ML-r²SCAN predicts that SeYbAs (Pnma, #62) has a K_0 of 64 GPa. ML-r²SCAN+rVV10 predicts that NiHF3 (P21/c) has a K_0 of 63 GPa. ML-r²SCAN+rVV10 gives RbGaTe2 (P6_3/mmc, #194) a K_0 of 22.9 GPa. ML-r²SCAN gives Ca2RhSnO6 (P-3, #147) a K_0 of 143 GPa.